* SrInPS (No. 160), at 300 K: ML-r2SCAN meta-GGA lattice thermal diffusivity α_L 4.1 mm²/s
* Ba2NbWN5 (Cmc21), at 300 K: ML-r2SCAN meta-GGA lattice thermal diffusivity α_L 1.77 mm²/s
* NaYW2O8 (C2/c), at 300 K: ML-r2SCAN meta-GGA lattice thermal diffusivity α_L 1.03 mm²/s
* Ca₅Y₄Ga₄P₂O₂₂ (No. 1), at 300 K: ML-r2SCAN meta-GGA lattice thermal diffusivity α_L 1.01 mm²/s
* SrHfSi₂O₇ (No. 14), at 300 K: ML-r2SCAN meta-GGA lattice thermal diffusivity α_L 1.60 mm²/s
* MnSn₂(AlO₃)₂ (No. 12), at 300 K: ML-r²SCAN+U+rVV10 lattice thermal diffusivity α_L 4.1 mm²/s
* BaPb₂(P₂O₇)₂ (No. 15), at 300 K: ML-r²SCAN+U lattice thermal diffusivity α_L 0.44 mm²/s
* MgGaInS₄ (No. 82), at 300 K: ML-r²SCAN+rVV10 lattice thermal diffusivity α_L 5.2 mm²/s
* Li₃MgNiO₂F₃ (No. 166), at 300 K: ML-r2SCAN meta-GGA lattice thermal diffusivity α_L 2.25 mm²/s
* Tm2Sn3GeTe7 (P2/c), at 300 K: ML-r²SCAN+rVV10 lattice thermal diffusivity α_L 0.62 mm²/s
* LaAlInHO5 (P1), at 300 K: ML-r2SCAN meta-GGA lattice thermal diffusivity α_L 1.68 mm²/s
* Ba₃MgGe₂ (No. 72), at 300 K: ML-r2SCAN meta-GGA lattice thermal diffusivity α_L 0.88 mm²/s
* Na₉Ca₇Gd₂Mn₃O₂₂ (No. 1), at 300 K: ML-r2SCAN meta-GGA lattice thermal diffusivity α_L 0.97 mm²/s
* BiFeSO₆ (No. 163), at 300 K: ML-r²SCAN+U lattice thermal diffusivity α_L 1.34 mm²/s
* BiCoSO₆ (No. 4), at 300 K: ML-r²SCAN+U lattice thermal diffusivity α_L 0.70 mm²/s
* Li₄Y₂GaBiTe₈ (No. 2), at 300 K: ML-r²SCAN+rVV10 lattice thermal diffusivity α_L 0.72 mm²/s
* BaSF (No. 64), at 300 K: ML-r2SCAN meta-GGA lattice thermal diffusivity α_L 1.60 mm²/s
* K₂S (No. 62), at 300 K: ML-r²SCAN+rVV10 lattice thermal diffusivity α_L 0.78 mm²/s
* AlCl₃ (No. 167), at 300 K: ML-r2SCAN meta-GGA lattice thermal diffusivity α_L 3.68 mm²/s
* As2PO3F3 (I212121), at 300 K: ML-r2SCAN meta-GGA lattice thermal diffusivity α_L 0.50 mm²/s
* MgNiPdF6 (P42nm), at 300 K: ML-r²SCAN+U lattice thermal diffusivity α_L 2.87 mm²/s
* BaSc2Te4Pb (P63), at 300 K: ML-r²SCAN+rVV10 lattice thermal diffusivity α_L 0.66 mm²/s
* Ca₃RhO₆ (No. 148), at 300 K: ML-r2SCAN meta-GGA lattice thermal diffusivity α_L 3.09 mm²/s
* BaLa₂Lu₂O₇ (No. 136), at 300 K: ML-r2SCAN meta-GGA lattice thermal diffusivity α_L 1.13 mm²/s
* InGa₃N₄ (No. 8), at 300 K: ML-r2SCAN meta-GGA lattice thermal diffusivity α_L 34.6 mm²/s
* PtSeS (P21/c), at 300 K: ML-r2SCAN meta-GGA lattice thermal diffusivity α_L 20.7 mm²/s
* BiAgS2 (P-421m), at 300 K: ML-r²SCAN+rVV10 lattice thermal diffusivity α_L 0.47 mm²/s
* Sr₃LaYS₆ (No. 167), at 300 K: ML-r²SCAN+rVV10 lattice thermal diffusivity α_L 1.16 mm²/s
* K₈Sm₈Mn₇CdSe₂₄ (No. 38), at 300 K: ML-r²SCAN+rVV10 lattice thermal diffusivity α_L 0.71 mm²/s
* Ba₉Sr₃CaMg₃Ge₈ (No. 44), at 300 K: ML-r2SCAN meta-GGA lattice thermal diffusivity α_L 0.63 mm²/s
* Mo₂In₄O₇(PO₄)₄ (No. 2), at 300 K: ML-r²SCAN+U lattice thermal diffusivity α_L 0.75 mm²/s
* HfVBr₃Cl (No. 12), at 300 K: ML-r²SCAN+U lattice thermal diffusivity α_L 2.08 mm²/s